Learned estimates of DFT results for materials that may not exist (not simulated directly).

[ML-r2SCAN+rVV10] Nb₃TeBr₇ homobilayer (remark: this method failed a lab check): work of adhesion = 0.247 J/m^2
[ML-r2SCAN] LiBF4 (Cmcm): ε(0) = 4.70
[ML-r2SCAN+rVV10] LaMgGaTe3 (Cmcm): valence-band hole effective mass = 0.59 m₀
[ML-r2SCAN] TaK₂Cl₆ (P1̄): valence-band hole effective mass = 9.2 m₀
[ML-r2SCAN] ZnCaSi₂P₄ (I4̄): E_form = -0.46 eV atom⁻¹
[ML-HSE06 + spin-orbit coupling] AlAs0.75Sb0.25/In0.6875Ga0.3125As on Ge(110) (remark: this method failed a lab check): ΔEc (second layer relative to the first layer) = -0.41 eV
[ML-r2SCAN+rVV10] amorphous Ta43Hf17Te40 (remark: a learned potential made the glass): energy of formation from the elements = -0.24 eV atom⁻¹
[ML-r2SCAN+rVV10] a-Ge₃₀S₂₁Sb₃₀Te₁₉ (remark: a learned potential made the glass): Young modulus = 29.2 GPa
[ML-r2SCAN] Ca₆Sc₆Sn₂Sb₅Pt₅ (F4̄3m): predicted Eg = 0.00 eV
[ML-r2SCAN] Zr2Al4C5 (R-3m): unscreened plasma frequency = 2.32 eV
[ML-r2SCAN+rVV10] amorphous Si89La11 oxynitride with 12% N (remark: a learned potential made the glass): energy of formation from the elements = -2.78 eV atom⁻¹
[ML-r2SCAN, quasi-harmonic to first order] SmYTeO6 (P-31c): mean linear thermal expansion coefficient at room temperature from r2SCAN = 4.7 10⁻⁶/K
[ML-r2SCAN] VPd₂/CdSe (0001̄): interfacial energy γ = 0.56 J/m^2
[ML-r2SCAN with HSE06 band edges] YPt₂/InGaAs₂ (001) (remark: this method failed a lab check): Schottky barrier Φn = -0.28 eV
[ML-r2SCAN+rVV10] AuBi₄Cu₂Nd₃ (P1̄): shear modulus of elasticity = 37.4 GPa
[an ML model of a dielectric-dependent hybrid + spin-orbit coupling] β-In0.25Ga1.75O3/β-In0.5Ga1.5O3 on β-Al0.75Ga1.25O3(010) (remark: this method failed a lab check): ΔEc (second layer relative to the first layer) = -0.29 eV
[ML-r2SCAN] Li₂NaBO₃ (P2₁/c): electron effective mass = 0.62 m₀
[ML-r2SCAN with hybrid band edges] a-Si₂Dy₂O₇ on top of GaN (remark: a learned potential made the glass; this method failed a lab check; 4f levels left out): electron tunneling barrier = 2.79 eV
[ML-r2SCAN+rVV10] AlPO₄ (101̄2)–RuAl (110) interface (remark: this method failed a lab check): interfacial work of separation = 0.77 J/m^2
[ML-r2SCAN+rVV10 with HSE06 band edges] I4/mmm MoSi2(001) on Ia-3d Y3Al5O12(100), fit 2 (remark: this method failed a lab check): Schottky barrier Φn = 2.00 eV
[ML-r2SCAN+rVV10 with HSE06 band edges] Al9In6Ga5Sb8As12 (C2221), As vacancy, in the growth that favours it most (remark: further charges may be stable): formation energy with the Fermi level at midgap = 2.13 eV
[ML-r2SCAN] AuCu₄Y (C2/m): unscreened plasma frequency = 4.74 eV
[ML-r2SCAN with HSE06 band edges] Y₃Si₅/AlGaN₂ (101̄0) (remark: this method failed a lab check): Schottky barrier Φn = 1.54 eV
[ML-r2SCAN] Fr₇CsBr₂ (R3̄m): resistivity ρ at 300 K = 29.0 μΩ·cm
[ML-r2SCAN] ordered LaMo₀.₈₇₅W₀.₁₂₅N₃ (Cm): electron effective mass = 1.97 m₀
[ML-r2SCAN] Hf₅Zr₁₀Ga₉Ni₅P₆Ir₁₀ (Amm2): shear modulus of elasticity = 94 GPa
[ML-HSE06] LiCO2N6 (P21/c): predicted Eg = 4.27 eV
[ML-r2SCAN] Cu(Tc) alloy at 400 K: intergranular segregation free energy = -0.31 eV
[ML-r2SCAN+D3] a-As₂₆Sb₁₄Se₆₀ (remark: a learned potential made the glass): predicted bandgap without tail states = 1.58 eV
[ML-r2SCAN+rVV10 with HSE06 band edges] cubic YB₁₂ (111)/rhombohedral CrCl₃ (0001) contact (remark: this method failed a lab check): Schottky barrier Φn = 1.33 eV
[ML-HSE06] ZnInMo3F14 (P-1): electronic part of the relative permittivity (εel) = 2.45
[ML-r2SCAN] (131)-oriented Nb₅Ge₆ surface (Cmmm): workfunction = 4.39 eV